According to ML-r²SCAN with hybrid band edges, amorphous Lu₂Se₃/WS₂ monolayer (remark: a learned potential made the glass; this method failed a lab check) has a conduction band offset (CBO, Lu₂Se₃ minus WS₂) of 1.6 eV.